Estimates, from a fitted model

Columns: ML-estimated Debye temperature θ_D [K]; ML-estimated room-temperature thermal conductivity [W/m·K]; ML-estimated bulk modulus [GPa]; ML-estimated melting point [kelvins]; ML-estimated shear modulus G [GPa]
BaAl₂₀Mo₂ | 426 11.8 91 1300 53
Rb₈Co₃Sn₂As₆O₂₆ | 311 1.55 55 1300 24.9
W0.3Co0.7C | 567 12.4 309 1800 147
LuB₂Pt₂C | 317 15.5 223 2100 87
LiBa2Co2N3 | 303 3.06 68 1300 32.4
La₀.₈Pd₀.₂ | 151 2.84 35.9 1000 13.9
Zr₂Ni₂₁Sc₆ | 405 17.6 154 1600 71
Y0.36La0.64 | 164 10.1 31.8 1200 16.3
Si₂FeNiO₆ | 575 4.45 130 1500 63
Fe₁.₉Al₀.₁Mn₀.₀₃S₃O₁₂ (R3̄) | 454 4.36 47.4 990 34.3
Ta₀.₉₉F₀.₀₁Pt₂B₂ | 268 14.9 284 1800 84
CrCo₂Pt | 418 34.8 210 1700 115
Bi₂Sm₀.₁Rh₃.₄S₂ | 208 3.02 107 1300 35.0
Lu₀.₃Sc₀.₇MnSi | 427 4.02 113 1700 72
Ba₂LaNi (Amm2) | 106 2.02 15.9 810 6.4
PdH₂ | 321 30.4 123 830 30.5
Ba₀.₄₂Ni₄Sb₁₀.₈Sn₁.₂ | 254 12.9 82 1000 42.7
RuH | 523 56 261 1400 113
Sr5Ga4Bi5 | 172 1.20 37.9 1100 21.8
SrCu₂ (Fd3̄m) | 223 58 52 970 20.8
LiMnP | 406 7.1 49.0 1400 37.4
YbCr₂Cl₂ | 260 2.76 47.2 1300 28.0
Ca6Cs2Se10 | 207 0.96 32.3 1300 17.4
Ir3Bi14 | 119 3.70 50 740 16.5
Na3La3Mo6As2O29 | 349 2.13 80 1300 31.3
Ge₀.₁₃Mn₂Sb₀.₈₇ | 257 3.01 63 1200 28.9
SrCsN | 150 1.42 27.2 950 10.2
Rh₀.₆Mo₀.₄ | 449 27.6 279 2000 130
YbTlB₄ | 391 22.1 140 2000 79
Y₂RuSi₆ | 472 12.2 114 1800 79
HfSiPd₂ (Fm3̄m) | 225 9.9 168 1800 43.6
BaHfSe₄Tl₂ (C2/c) | 147 0.51 28.1 1300 15.0